Machine-learning estimates, not calculations

compound  method  remark  result
CaSe(100) (Fm-3m)/BaAgP(10-10) (P6_3/mmc) interface  ML-predicted r2SCAN+rVV10  -  work per unit area to separate the interface into two free surfaces 0.46 J m⁻²
Ta(110) on VB(111) (CrB structure)  ML-predicted r2SCAN+rVV10  this method has passed no lab check, and failed one on pairs that react  reversible work per unit area to separate the interface into two free surfaces 5.08 J m⁻²
Ru(0001) (P6_3/mmc)/NaInSe2(01-12) (R-3m) interface  ML-predicted r2SCAN+rVV10  this method failed a lab check: work of separation  work per unit area to separate the interface into two free surfaces 2.03 J m⁻²
Pm-3m YbHg(110) on P6/mmm TaB2(0001)  ML-predicted r2SCAN+rVV10  -  work per unit area to separate the interface into two free surfaces 2.77 J m⁻²
Cu(111) in contact with ZrSi2(001) (C49 structure)  ML-predicted r2SCAN+rVV10  this method has passed no lab check, and failed one on pairs that react  reversible work per unit area to separate the interface into two free surfaces 2.8 J m⁻²
HoRh(110) (Pm-3m)/V3Si(100) (Pm-3n) interface  ML-predicted r2SCAN+rVV10  -  work per unit area to separate the interface into two free surfaces 3.44 J m⁻²
VN(100) (Fm-3m)/Zr3AlN(021) (Cmcm) interface  ML-predicted r2SCAN+rVV10  -  work per unit area to separate the interface into two free surfaces 3.58 J m⁻²
TiRe(100) (Pm-3m)/LaZn5(11-21) (P6/mmm) interface  ML-predicted r2SCAN+rVV10  -  work per unit area to separate the interface into two free surfaces 3.84 J m⁻²
YbSi2(10-11) (P6/mmm)/Zr5Ge3(10-10) (P6_3/mcm) interface  ML-predicted r2SCAN+rVV10  -  work per unit area to separate the interface into two free surfaces 2.54 J m⁻²
CoSn(0001) (P6/mmm)/HfMo2(111) (Fd-3m) interface  ML-predicted r2SCAN+rVV10  -  work per unit area to separate the interface into two free surfaces 5.02 J m⁻²
YAlO3(100) (Pnma)/NaInSe2(01-12) (R-3m) interface  ML-predicted r2SCAN+rVV10  -  work per unit area to separate the interface into two free surfaces 0.71 J m⁻²
AgMg(110) in contact with MoSi2(110) (molybdenum disilicide structure)  ML-predicted r2SCAN+rVV10  this method has passed no lab check, and failed one on pairs that react  reversible work per unit area to separate the interface into two free surfaces 2.2 J m⁻²